Calculated results with some random noise added

Within approximate HSE06, a magnesium–magnesium defect pair (Mg_Zr–Mg_Zr) in monoclinic ZrO₂ [No. 14] (remark: the host may rearrange around Mg_Zr–Mg_Zr(0)) is found to have a binding energy (positive if they attract) (Mg_Zr(0) + Mg_Zr(0) → Mg_Zr–Mg_Zr(0)) of 0.8 eV.

A vacancy of Hf next to a vacancy of O in HfO2 [Pca21] was studied in approximate HSE06 (remark: v_Hf–v_O(-6) may not be converged; v_Hf(-4) may not be converged; v_Hf can rearrange into a lower defect), where its binding energy (positive if they attract) (v_Hf(-4) + v_O(-2) → v_Hf–v_O(-6)) equals 0.03 eV.

A tellurium–carbon defect pair (Te_Si–Cᵢ) in diamond cubic Si [No. 227] was studied in approximate HSE06 (remark: the host may rearrange around Te_Si–C_i(0)), where its binding energy (positive if they attract) (between neutral defects) equals 0.68 eV.

Zr on Y's site next to a vacancy of Y in cubic Y2O3 [Ia-3] was studied in approximate HSE06, where its binding energy (positive if they attract) (between neutral defects) equals 3.15 eV.

Within approximate HSE06, a carbon–fluorine defect pair (C_O–F_O) in ordered Hf₀.₅Zr₀.₅O₂ [No. 7] (an ordered alloy) is found to have a transition level below conduction band (+1/-1) of 2.7 eV.

Within approximate HSE06, interstitial H next to interstitial H in 3C-SiC [F-43m] is found to have a binding energy (positive if they attract) (Fermi level at the conduction band's bottom) of 0.34 eV.

C on O's site next to P on Si's site in alpha-quartz SiO2 [P3221] was studied in approximate HSE06, where its binding energy (positive if they attract) (C_O(0) + P_Si(+1) → C_O–P_Si(+1)) equals 0.97 eV.

C on B's site next to O on N's site in BN [F-43m] was studied in approximate HSE06, where its binding energy (positive if they attract) (C_B(-1) + O_N(+1) → C_B–O_N(0)) equals 2.51 eV.

Within approximate HSE06, Hf on Si's site next to a vacancy of N in beta-Si3N4 [P63/m] is found to have a binding energy (positive if they attract) (Fermi level at the valence band's top) of 0.98 eV.

Within approximate HSE06, a calcium–gallium defect pair (Ca_Ga–Gaᵢ) in wurtzite GaN [No. 186] is found to have a binding energy (positive if they attract) (Ca_Ga(-1) + Ga_i(+3) → Ca_Ga–Ga_i(+2)) of 3.03 eV.

Within approximate HSE06, a nitrogen–sodium defect pair (N_O–Na_Sn) in alpha-SnO [No. 129] is found to have a binding energy (positive if they attract) (Fermi level at the conduction band's bottom) of -0.65 eV.

Agᵢ diffusion in YOF [No. 166] (rhombohedral, q = +1) was studied in approximate HSE06, where its migration barrier (in all three dimensions) equals 3.08 eV.

Within approximate HSE06, a vacancy–vacancy defect pair (V_Ca–V_F) in cubic CaF₂ (remark: the host may rearrange around v_Ca–v_F(+2); a lower state of v_Ca–v_F(+2) may be missing; the host may rearrange around v_Ca–v_F(+1)) is found to have a transition level above valence band (+2/+1) of 0.03 eV.

An aluminum–lanthanum defect pair (Al_Si–La_Hf) in zircon-type HfSiO₄ was studied in approximate HSE06 (remark: Al_Si–La_Hf can rearrange into a lower defect), where its binding energy (positive if they attract) (Al_Si(0) + La_Hf(+1) → Al_Si–La_Hf(+1)) equals -0.26 eV.

A germanium–tungsten defect pair (Ge_In–W_In) in bixbyite In₂O₃ [No. 206] was studied in approximate HSE06, where its binding energy (positive if they attract) (Fermi level at the conduction band's bottom) equals -0.62 eV.

Within approximate HSE06, Sb migration by the interstitial mechanism in InGaZnO4 [P2/m] (ordered crystalline, charge +5) (remark: In r2SCAN a form with the displaced host atom further from the guest, or the host further rearranged, lies up to 0.8 eV below the lowest compact form; The lowest form's or the saddle's largest moves, in the smaller cell and then in HSE06, add up to over 0.8 Å, so HSE06's value is less sure) is found to have a migration barrier (along [0 1 0]) of 1.89 eV.

Within approximate HSE06, a fluorine–zirconium defect pair (F_O–Zr_Al) in alpha-Al₂O₃ [No. 167] is found to have a binding energy (positive if they attract) (F_O(-1) + Zr_Al(-1) → F_O–Zr_Al(-2)) of 2.48 eV.

Within approximate HSE06, nitrogen on the oxygen site (N_O) in rhombohedral LaAlO₃ [No. 167] is found to have a transition level below conduction band (0/-1) of 3.89 eV.

An yttrium–vacancy defect pair (Y_Al–V_N) in wurtzite AlN was studied in approximate HSE06, where its transition level above valence band (+1/0) equals 3.48 eV.

Ge on Ga's site next to N on O's site in beta-Ga2O3 [C2/m] was studied in approximate HSE06, where its binding energy (positive if they attract) (Ge_Ga(+1) + N_O(+1) → Ge_Ga–N_O(+2)) equals -0.68 eV.

Within approximate HSE06, an antimony–vacancy defect pair (Sb_Si–V_Ge) in zinc-blende Si₀.₅Ge₀.₅ (an ordered alloy) (remark: Sb_Si–v_Ge(-1) can rearrange into a lower defect; Sb_Si–v_Ge can rearrange into a lower defect; v_Ge(-1) can rearrange into a lower defect) is found to have a binding energy (positive if they attract) (Fermi level at mid-gap) of 1.53 eV.

Ga on Mg's site next to a vacancy of Mg in MgO [Fm-3m] was studied in approximate HSE06, where its binding energy (positive if they attract) (Ga_Mg(+1) + v_Mg(+1) → Ga_Mg–v_Mg(+2)) equals 0.29 eV.

Ag migration by the vacancy mechanism in Mo [Im-3m] (bcc, on Mo's site, paired with a vacancy of Mo) was studied in approximate r²SCAN, where its migration barrier (in all three dimensions) equals 2.01 eV.

Within approximate HSE06, a nitrogen–sodium defect pair (N_O–Na_Cu) in Cu₂O [No. 224] is found to have a binding energy (positive if they attract) (Fermi level at mid-gap) of -0.74 eV.

An aluminum–oxygen defect pair (Al_La–Oᵢ) in hexagonal La₂O₃ was studied in approximate HSE06 (remark: the host may rearrange around Al_La–O_i(+2); the host may rearrange around O_i(+2)), where its binding energy (positive if they attract) (Al_La(0) + O_i(+2) → Al_La–O_i(+2)) equals 0.44 eV.

Interstitial H next to interstitial H in C [Fd-3m] was studied in approximate HSE06, where its binding energy (positive if they attract) (Fermi level at the valence band's top) equals -0.55 eV.

Within approximate HSE06, a vacancy–hydrogen defect pair (V_Be–Hᵢ) in wurtzite BeO [No. 186] is found to have a binding energy (positive if they attract) (v_Be(-2) + H_i(+1) → v_Be–H_i(-1)) of 3.84 eV.

An arsenic–sulfur defect pair (As_Ga–S_As) in zinc-blende GaAs was studied in approximate HSE06, where its binding energy (positive if they attract) (between neutral defects) equals 0.86 eV.

Within approximate HSE06, Mgᵢ diffusion in MoS₂ [No. 194] (bulk 2H, q = +2) is found to have a migration barrier (within the (0 0 1) plane) of 0.95 eV.

Within approximate HSE06, a vacancy–vacancy defect pair (V_O–V_Sr) in tetragonal SrTiO₃ (remark: sensitive to the host's soft mode; the perfect host can distort, which the reference lacks) is found to have a binding energy (positive if they attract) (Fermi level at mid-gap) of -0.12 eV.

Agᵢ diffusion in GeO₂ [No. 152] (α-quartz, q = +1) was studied in approximate r²SCAN, where its migration barrier (along [0 0 1]) equals 0.31 eV.

Diffusion of the N_O-V_O complex in TiO₂ [No. 141] (anatase, q = +1) was studied in approximate HSE06 (remark: The lowest form's or the saddle's largest moves, in the smaller cell and then in HSE06, add up to over 0.8 Å, so HSE06's value is less sure), where its migration barrier (along [0 1 0]) equals 1.78 eV.